Estimated by a model fitted to DFT

formula & symmetry & system & theory & remark & result \\
\hline
bulk 2H-MoS2 & - & Al_Mo-Li_i complex & ML-predicted HSE06 & shallow levels aren't counted & thermodynamic -1/-2 level above the valence band 0.54 eV \\
polar orthorhombic HfO2 & - & first-neighbour pair formed by the W_Hf substitutional defect and one B atom in place of a host Hf atom & surrogate HSE06 & shallow levels aren't counted & transition level below conduction band (-4/-5) 0.62 eV \\
InGaZnO4 & P2/m & first-neighbour pair formed by one K atom in an interstitial position and N substituting for O, an ordered alloy & ML-predicted HSE06 & shallow levels aren't counted & transition level above valence band (+5/+1) 0.69 eV \\
wurtzite BeO & P63mc & nearest-neighbor pair of zinc at a beryllium site and silicon replacing a beryllium atom & ML-estimated HSE06 & - & pair binding energy (Si_Be(-2) + Zn_Be(-2) → Si_Be–Zn_Be(-4)) -0.04 eV \\
ZnTe & F-43m & Ti in place of one Zn atom paired with a Cl interstitial & surrogate HSE06 & shallow levels aren't counted & transition level above valence band (+1/0) 0.71 eV \\
wurtzite ZnO & - & Ag_Zn-K_i pair & surrogate HSE06 & - & binding energy in the neutral charge state 2.21 eV \\
cubic BN & - & complex of Cl in place of one N atom and a Cl interstitial & surrogate HSE06 & - & energy lowering upon pairing, Cl_N(+2) + Cl_i(-1) → Cl_N–Cl_i(+1) 2.65 eV \\
rhombohedral LiTaO3 & - & substitutional Si on the O sublattice diffusing with a O vacancy in the +2 charge state & ML-estimated r2SCAN & - & rate-limiting migration barrier 2.3 eV \\